# A fitted model's guesses for real and hypothetical materials (not simulated directly)

[an ML model of a learned potential] non-crystalline Sr0.73Si0.27OxNy (N/(N+O) = 0.24): density ρ = 4.1 g/cc
[an ML model of a learned potential] amorphous Ga17Si7Se67Te9: density ρ = 4.3 g/cc